Output of a DFT surrogate for known or invented materials.

[ML-r2SCAN shifted to the HSE06 gap] ZnRh2S3Cl4 [No. 2]: birefringence (λ = 589 nm) = 0.51
[ML-r2SCAN+rVV10 shifted to the HSE06 gap] TlEuBr3 [No. 11]: birefringence (λ = 589 nm) = 0.056
[ML-r2SCAN shifted to the HSE06 gap] H4Os3Pb8WO24 [No. 8]: birefringence (λ = 589 nm) = 0.59
[ML-r2SCAN+rVV10 shifted to the HSE06 gap] C12H12Sc2O2S [No. 2]: birefringence (λ = 589 nm) = 0.27
[ML-r2SCAN+rVV10 shifted to the HSE06 gap] H7C4SO6 [No. 20]: birefringence (λ = 589 nm) = 0.133
[ML-r2SCAN+rVV10 shifted to the HSE06 gap] K2Rb2PtI8F2 [P-1]: birefringence (λ = 589 nm) = 1.28
[ML-r2SCAN+rVV10 shifted to the HSE06 gap] BiSbSe3 [No. 62]: birefringence (λ = 589 nm) = 0.83
[ML-r2SCAN+rVV10 shifted to the HSE06 gap] C15H16IMgO3 [P21]: birefringence (λ = 589 nm) = 0.210
[ML-r2SCAN+rVV10 shifted to the HSE06 gap] Cs2Sr5Ga2Br18 [No. 2]: birefringence (λ = 589 nm) = 0.0121
[ML-r2SCAN+rVV10 shifted to the HSE06 gap] YSe3 [C2]: birefringence (λ = 589 nm) = 0.82
[ML-r2SCAN+rVV10 shifted to the HSE06 gap] C9H7ClO4 [No. 6]: birefringence (λ = 589 nm) = 0.48
[ML-r2SCAN+rVV10 shifted to the HSE06 gap] C11H17FN8O3 [No. 2]: birefringence (λ = 589 nm) = 0.48
[ML-r2SCAN shifted to the HSE06 gap] Dy2LuBiO6 [P-4]: birefringence (λ = 589 nm) = 0.036
[ML-r2SCAN+rVV10 shifted to the HSE06 gap] C41H35FeIrP2 [No. 1]: birefringence (λ = 589 nm) = 0.109
[ML-r2SCAN shifted to the HSE06 gap] Zn3ReO2(CN)4 [No. 2]: birefringence (λ = 589 nm) = 0.32
[ML-r2SCAN shifted to the HSE06 gap] Na2VMo3O12 [R-3m]: birefringence (λ = 589 nm) = 0.173
[ML-r2SCAN shifted to the HSE06 gap] Ag2Ge(SeO3)2 [No. 12]: birefringence (λ = 589 nm) = 0.144
[ML-r2SCAN+rVV10 shifted to the HSE06 gap] Si8H12CoN2In4S [No. 26]: birefringence (λ = 589 nm) = 0.33
[ML-r2SCAN+rVV10 shifted to the HSE06 gap] OsIn32As7P24 [No. 3]: birefringence (λ = 589 nm) = 0.171
[ML-r2SCAN+U shifted to the HSE06 gap] SrCaMnTiS6 [No. 9]: birefringence (λ = 589 nm) = 0.56
[ML-r2SCAN shifted to the HSE06 gap] Sr2LaSbO6 [No. 14]: birefringence (λ = 589 nm) = 0.0184
[ML-r2SCAN shifted to the HSE06 gap] Mg2AlSbSe6 [No. 146]: birefringence (λ = 589 nm) = 0.192
[ML-r2SCAN shifted to the HSE06 gap] Fr2NiCr2O8 [No. 82]: birefringence (λ = 589 nm) = 0.0206
[ML-r2SCAN+U shifted to the HSE06 gap] Al6NiVO8 [No. 123]: birefringence (λ = 589 nm) = 0.27
[ML-r2SCAN shifted to the HSE06 gap+SOC] KFrH2Cl4 [I422]: birefringence (λ = 589 nm) = 0.096
[ML-r2SCAN shifted to the HSE06 gap] LaGd2O4Br [No. 113]: birefringence (λ = 589 nm) = 0.030
[ML-r2SCAN+U+rVV10 shifted to the HSE06 gap] Zn(AlF4)2 [C2/m]: birefringence (λ = 589 nm) = 0.0189
[ML-r2SCAN shifted to the HSE06 gap] Tl2CuNp3O12 [No. 5]: birefringence (λ = 589 nm) = 0.150
[an ML model of an independent-particle absorption spectrum (r2SCAN, shifted to HSE06's gap)] YLiW2O8 [C2/m]: birefringence (λ = 589 nm) = 0.091
[ML-r2SCAN+rVV10 shifted to the HSE06 gap] KLiBeS2 [I-4m2]: birefringence (λ = 589 nm) = 0.042
[ML-r2SCAN shifted to the HSE06 gap] Np3PaZn4F24 [No. 5]: birefringence (λ = 589 nm) = 0.032
[ML-r2SCAN shifted to the HSE06 gap+SOC] BeGaAl2GeN5 [No. 20]: birefringence (λ = 589 nm) = 0.0196